Compound  Symmetry  Case  Theory  Remark  Result
(20-1) monoclinic Sr4RuTi2O10 surface  P21, monoclinic  -  ML-RPBE  -  RPBE adsorption energy of O 1.23 eV
(100) tetragonal Rb2Ni6O7 surface  P42/mnm, tetragonal  -  ML-r2SCAN meta-GGA  -  ionization potential 2.91 eV
(210) orthorhombic PuGe surface  Pnma, orthorhombic  -  ML-r2SCAN meta-GGA  -  work function φ 3.48 eV
amorphous Si58Sr22Zr20 oxide  -  -  ML-r2SCAN with HSE06's shift  a learned potential made the glass; this method failed a lab check  estimated Tauc gap 5.86 eV
hexagonal SnNi3B2  P6422, hexagonal  neutral tin monovacancy, Sn-rich  ML-r2SCAN meta-GGA  -  defect formation energy 0.68 eV
TiGe2(111) (Fddd)/ScAlN2(100) (Pmc21) [wurtzite (11-20)]  -  -  ML-r2SCAN+rVV10  this method failed a lab check  work of separation 1.56 J/m2
double-layer GeI2  -  -  ML-r2SCAN+rVV10  this method failed a lab check  work of separation 0.202 J/m2
tetragonal Zr4IrPt3Rh8  P4/mmm, tetragonal  -  ML-r2SCAN meta-GGA  -  plasma energy ħω_p 4.65 eV